A fitted model's guesses for real and hypothetical materials (not simulated directly).

Q: What does ML-DFT (r2SCAN) give for Bi₂MgS₄ in Pnma?
A: The mh is 1.18 m₀.

Q: What does ML-DFT (r2SCAN) give for the a-HfSiO₄/crystalline W₃RuN₄ interface (remark: a learned potential made the glass; this method failed a lab check)?
A: The metal gate effective work function is 5.09 eV.

Q: What does ML-DFT (r2SCAN) give for Ba₂Au₈Sb in Amm2?
A: The heat of formation is -0.49 eV per atom.

Task: estimate the ML-DFT (r2SCAN) result for K4HfZr2SnTe10 in P-1.
Answer: shear modulus G 11.0 GPa

Task: estimate the ML-DFT (r2SCAN) result for the La–N antisite pair in La₃N₂ in Fddd (charge: 0).
Answer: energy cost of swapping two nearby atoms 6.72 eV

Task: estimate the ML-DFT (r2SCAN) result for La₄As₂H₃F₃ in C2/m.
Answer: heat of formation -2.34 eV per atom

Task: estimate the ML-DFT (r2SCAN) result for the (100) surface of BMg2IrO6 in P21/c.
Answer: surface energy per unit area 1.31 J/m^2

Task: estimate the ML-r2SCAN+rVV10 result for the AlN (101̄0) [P6₃mc]/TlBr (110) [Pm3̄m] interface, lattice match 2 (remark: this method failed a lab check).
Answer: work of separation per unit area 0.91 J/m^2